formula & symmetry & system & functional & remark & result \\
\hline
orthorhombic Ca$_{5}$Se$_{4}$S & Immm & (010)-oriented surface & ML-r2SCAN+rVV10 & - & surface energy 0.57 J/m2 \\
Pt$_{3}$Si/4H-SiC(0001) interface & - & - & ML-r2SCAN with HSE06 band edges & this method failed a lab check & electron barrier 1.88 eV \\